Ba6YMnB6O18 in P-1, no. 2 was studied in ML-r2SCAN+U and HSE06, where its low-frequency dielectric constant equals 11.5.
Within ML-r2SCAN+U and HSE06, MnLi6O4 in P-42m, no. 111 is found to have a low-frequency dielectric constant of 9.4.
Within ML-r²SCAN, KNi2O3 in R-3m is found to have a low-frequency dielectric constant of 9.8.
V7BiO19 in P-6c2, no. 188 was studied in ML-r2SCANh, where its low-frequency dielectric constant equals 21.6.
Within ML-r2SCAN and r2SCAN+rVV10, SnP2O6F2 in P-3, no. 147 is found to have a low-frequency dielectric constant of 4.99.
TmRbSiS4 in P1, no. 1 was studied in ML-r2SCAN and r2SCAN+rVV10, where its low-frequency dielectric constant equals 8.9.
SrMgSnO4 in P3 was studied in ML-r2SCAN+U and HSE06, where its low-frequency dielectric constant equals 9.4.
Within ML-r2SCAN+U and r2SCAN+U+rVV10, RbO2 in P63mc, no. 186 is found to have a low-frequency dielectric constant of 5.28.
Within ML-r²SCAN, Ga4Ra15Si8N24 in P1, no. 1 is found to have a low-frequency dielectric constant of 20.1.
V2KO5 in Pbcn, no. 60 was studied in ML-r2SCAN+U, with HSE06's ε∞, where its low-frequency dielectric constant equals 8.8.
AgH3C5Te3S in P-1, no. 2 was studied in ML-r²SCAN, where its low-frequency dielectric constant equals 9.9.
Within ML-r²SCAN, RbAgO4H4 in C2/m, no. 12 is found to have a low-frequency dielectric constant of 6.39.
Within ML-r²SCAN, NaBS4O14 in P21/c, no. 14 is found to have a low-frequency dielectric constant of 4.57.
Within ML-r2SCAN and r2SCAN+rVV10, Ga3CaSe5 in Pnnm, no. 58 is found to have a low-frequency dielectric constant of 12.7.
Within ML-r2SCAN and r2SCAN+rVV10, Tl6Zn2Cd2Te5Se2 in P3m1 is found to have a low-frequency dielectric constant of 25.4.
Within ML-r2SCAN and r2SCAN+rVV10, In2AlLi6Na3As6 in P-1, no. 2 is found to have a low-frequency dielectric constant of 16.6.
Within ML-r²SCAN, TiMgN2 in P3m1, no. 156 is found to have a low-frequency dielectric constant of 132.
CsOCN in Ima2, no. 46 was studied in ML-r²SCAN, where its low-frequency dielectric constant equals 5.57.
B2TeO6 in C2/m, no. 12 was studied in ML-r2SCAN+U, with HSE06's ε∞, where its low-frequency dielectric constant equals 6.9.
Within ML-r2SCAN and r2SCAN+rVV10, OsGd6Br4Cl4 in F-43m, no. 216 is found to have a low-frequency dielectric constant of 12.3.
V2BaAg2SrO8 in C2/c, no. 15 was studied in ML-r2SCAN+U and HSE06, where its low-frequency dielectric constant equals 13.4.
M'-TaGdO4 was studied in ML-HSE, where its low-frequency dielectric constant equals 16.1.
Dy2Se3 in P-1, no. 2 was studied in ML-r2SCAN and r2SCAN+rVV10, where its low-frequency dielectric constant equals 15.7.
Within ML-r2SCAN+U and HSE06, AgBaCe2C4O12F in P63/mmc, no. 194 is found to have a low-frequency dielectric constant of 13.1.
Within ML-r2SCAN and r2SCAN+rVV10, Sn3S5 in Pcca, no. 54 is found to have a low-frequency dielectric constant of 19.8.
CsSbS2 in C2/c was studied in ML-r2SCAN and r2SCAN+rVV10, where its low-frequency dielectric constant equals 11.5.
Within ML-r²SCAN, Al3MgSiN5 in C2221, no. 20 is found to have a low-frequency dielectric constant of 8.1.
ZnMoTeO6 in P21212 was studied in ML-r2SCAN+D4, where its low-frequency dielectric constant equals 16.9.
Within ML-r²SCAN, Tb13Lu3Nb6Al2O35 in C2 is found to have a low-frequency dielectric constant of 16.8.
Cd2MgSe3 in Imm2, no. 44 was studied in ML-r2SCAN and r2SCAN+rVV10, where its low-frequency dielectric constant equals 8.5.
YbLaSr2O5 in Fmmm, no. 69 was studied in ML-r²SCAN, where its low-frequency dielectric constant equals 25.1.
NbTaBaO6 in R3, no. 146 was studied in ML-r2SCANh, where its low-frequency dielectric constant equals 19.0.